Machine-learning estimates, not calculations

trigonal Ti3O(0001) on a hexagonal Pt2B(0001) substrate; ML-predicted r2SCAN+rVV10; work of separation per unit area: 6 J m⁻²
C15 NdMg2(111) on an orthorhombic InS(101) substrate; ML-predicted r2SCAN+rVV10 (remark: this method failed a lab check: work of separation); work of separation per unit area: 2.2 J m⁻²
hexagonal SrAgP(10-14) on a cubic AlSb(100) substrate; ML-predicted r2SCAN+rVV10; work of separation per unit area: 1.3 J m⁻²
rock-salt GdSb(100) on a rhombohedral Ga2O3(10-11) substrate; ML-predicted r2SCAN+rVV10 (remark: this method failed a lab check: work of separation); work of separation per unit area: 2 J m⁻²
Pnma NdRhO3(001) on P-62m SrP(10-10); ML-predicted r2SCAN+rVV10; work of separation per unit area: 2.4 J m⁻²
orthorhombic Bi2TeO5(100) on a tetragonal Cu2ZnSnSe4(001) substrate; ML-predicted r2SCAN+rVV10; work of separation per unit area: 0.5 J m⁻²
hexagonal YCu5(0001) on a cubic FeNi3(111) substrate; ML-predicted r2SCAN+rVV10; work of separation per unit area: 3.9 J m⁻²
cubic TmAu(100) on an α-W(110) substrate; ML-predicted r2SCAN+rVV10; work of separation per unit area: 3.5 J m⁻²
β-SiB3(110) on a trigonal CaI2(0001) substrate; ML-predicted r2SCAN+rVV10; work of separation per unit area: 0.3 J m⁻²
Fm-3m Ir2P(100) on Fm-3m Al(111); ML-predicted r2SCAN+rVV10; work of separation per unit area: 5.6 J m⁻²
P63/mmc Cd(10-11) on Pm-3m LuMg(100); ML-predicted r2SCAN+rVV10; work of separation per unit area: 2.5 J m⁻²
β′-TaRu(101) on a rhombohedral RbNdO2(10-14) substrate; ML-predicted r2SCAN+rVV10 (remark: this method failed a lab check: work of separation); work of separation per unit area: 1.2 J m⁻²